Rough figures, taken from calculations and perturbed at random.

The table lists the approximate dielectric-dependent hybrid + spin-orbit coupling barrier height for holes going from SrSnO3 to La0.5Y0.5Sc0.75Lu0.25O3 for the SrSnO3/La0.5Y0.5Sc0.75Lu0.25O3 interface, strained to PrScO3 (001) as about -1.2 eV.
Applied to the In0.1875Al0.375Ga0.4375N/GaN interface, strained to GaN (10−10) (remark: this method failed a lab check: barrier for holes), approximate HSE06 + spin-orbit coupling gives the barrier height for holes going from In0.1875Al0.375Ga0.4375N to GaN as about -0.2 eV.
Using approximate HSE06 + spin-orbit coupling, we find that the barrier height for holes going from In0.5625Al0.4375As to AlAs0.5Sb0.5 for In0.5625Al0.4375As/AlAs0.5Sb0.5 on In0.5625Al0.4375As(001) is -0.20 eV.
The approximate HSE06 + spin-orbit coupling number for the barrier height for holes going from Ge to GaP0.625Sb0.375 of the Ge/GaP1−xSbx (x = 0.375) interface, strained to Ge (110) is about 0.4 eV.
Here the barrier height for holes going from In0.4375Ga0.5625As to AlAs0.5Sb0.5 for the InxGa1−xAs (x = 0.4375)/AlAs1−xSbx (x = 0.5) interface, strained to InP (110) is given by approximate HSE06 + spin-orbit coupling as about 0.06 eV.
The value we adopt for the approximate HSE06 + spin-orbit coupling barrier height for holes going from Al0.375Ga0.625N to In0.1875Al0.8125N of the AlxGa1−xN (x = 0.375)/InxAl1−xN (x = 0.1875) interface, strained to GaN (0001) (remark: this method failed a lab check: barrier for holes) is about -0.02 eV.
Q: What is the approximate HSE06 + spin-orbit coupling barrier height for holes going from GaAs0.875P0.125 to AlAs0.25P0.75 for the GaAs1−xPx (x = 0.125)/AlAs1−xPx (x = 0.75) interface, strained to GaAs (001)? A: about 0.8 eV.
The barrier height for holes going from Al0.625Ga0.375Sb to InAs0.6875P0.3125 for the AlxGa1−xSb (x = 0.625)/InAs1−xPx (x = 0.3125) interface, strained to GaSb (001), according to approximate HSE06 + spin-orbit coupling, is about 0.13 eV.
The value we adopt for the approximate HSE06 + spin-orbit coupling barrier height for holes going from InAs0.75P0.25 to InAs0.3125P0.6875 of InAs0.75P0.25/InAs0.3125P0.6875 on In0.75Al0.25As(001) is about 0.32 eV.
The short answer is that the approximate HSE06 + spin-orbit coupling barrier height for holes going from InAs to In0.75Al0.25As0.875Sb0.125 for the InAs/In0.75Al0.25As0.875Sb0.125 interface, strained to GaSb (001) is about 0.06 eV.
Applied to the InxAl1−xP (x = 0.6875)/InxGa1−xAs (x = 0.375) interface, strained to InP (110), approximate HSE06 + spin-orbit coupling gives the barrier height for holes going from In0.6875Al0.3125P to In0.375Ga0.625As as -0.53 eV.
If you need the barrier height for holes going from SrSnO3 to YInO3 for the SrSnO3/YInO3 interface, strained to SrSnO3 (001), approximate dielectric-dependent hybrid + spin-orbit coupling gives -0.88 eV.
For reference, the approximate HSE06 + spin-orbit coupling barrier height for holes going from InAs0.625P0.375 to InP0.875Sb0.125 for the InAs1−xPx (x = 0.375)/InP1−xSbx (x = 0.125) interface, strained to InP (001) is 0.1 eV.
According to approximate HSE06 + spin-orbit coupling, the barrier height for holes going from Si0.46875Ge0.53125 to Si0.25Ge0.75 for the Si1−xGex (x = 0.53125)/Si1−xGex (x = 0.75) interface, strained to Si0.5Ge0.5 (110) equals about -0.25 eV.
